{"compound": "BaCr/a-Al2O3 interface", "method": "ML-r2SCAN", "remark": "a learned potential made the glass; this method failed a lab check", "metal gate effective work function [eV]": 3.3}
{"compound": "crystalline PtNiC2/a-ZrO2 interface", "method": "ML-r2SCAN", "remark": "a learned potential made the glass; this method failed a lab check", "metal gate effective work function [eV]": 4.4}